# Approximate values from a learned model for real and hypothetical materials (not simulated directly)

At the ML-r2SCAN meta-GGA level, orthorhombic perovskite SmRhO$_{3}$ (at 300 K) shows a percent of lattice heat conduction due to interband phonon tunneling of 5.0. At the ML-r2SCAN meta-GGA level, Ba$_{6}$V$_{2}$PdSe$_{9}$F$_{6}$ (space group Pnma) (at 300 K) shows a percent of lattice heat conduction due to interband phonon tunneling of 16.7. At the ML-r2SCAN meta-GGA level, Tl$_{2}$PbO$_{4}$ (space group P2/m) (at 300 K) shows a percent of lattice heat conduction due to interband phonon tunneling of 18.2. According to ML-r²SCAN+U, Mg7CoSi3SnO16 (space group P-3m1) (at 300 K) has a percent of lattice heat conduction due to interband phonon tunneling of 7.2. At the ML-r²SCAN+rVV10 level, Ba$_{2}$LaYTe$_{3}$O$_{2}$ (space group P-1) (at 300 K) shows a percent of lattice heat conduction due to interband phonon tunneling of 7.7. At the ML-r2SCAN meta-GGA level, Na$_{2}$Pd(SO$_{4}$)$_{2}$ (space group Pm) (at 300 K) shows a percent of lattice heat conduction due to interband phonon tunneling of 26.7. According to ML-r2SCAN meta-GGA, K$_{5}$BeCu$_{2}$S$_{5}$Br$_{5}$ (space group F222) (at 300 K) has a percent of lattice heat conduction due to interband phonon tunneling of 33.2. According to ML-r2SCAN meta-GGA, Ca2CdS3 (space group Immm) (at 300 K) has a percent of lattice heat conduction due to interband phonon tunneling of 6.1. According to ML-r2SCAN meta-GGA, Ho2O2Se (space group P-3m1) (at 300 K) has a percent of lattice heat conduction due to interband phonon tunneling of 0.7. At the ML-r2SCAN meta-GGA level, beta-Na$_{2}$CuP$_{2}$O$_{7}$ (at 300 K) shows a percent of lattice heat conduction due to interband phonon tunneling of 25.6. At the ML-r²SCAN+U+rVV10 level, Mn$_{3}$Zn$_{2}$Fe$_{8}$O$_{20}$ (space group Immm) (at 300 K) shows a percent of lattice heat conduction due to interband phonon tunneling of 5.6. According to ML-r2SCAN meta-GGA, Al$_{7}$Cd$_{3}$Cu$_{3}$S$_{15}$ (space group C222) (at 300 K) has a percent of lattice heat conduction due to interband phonon tunneling of 6.2. According to ML-r²SCAN+rVV10, MnSc$_{2}$O$_{3}$S (space group P1) (at 300 K) has a percent of lattice heat conduction due to interband phonon tunneling of 5.1. At the ML-r²SCAN+U level, BaCoTeO6 (space group C2) (at 300 K) shows a percent of lattice heat conduction due to interband phonon tunneling of 3.0. According to ML-r²SCAN+rVV10, Cs3TaTe4 (space group Pnma) (at 300 K) has a percent of lattice heat conduction due to interband phonon tunneling of 41.8. At the ML-r2SCAN meta-GGA level, CdPdTeO6 (space group P-31c) (at 300 K) shows a percent of lattice heat conduction due to interband phonon tunneling of 2.2.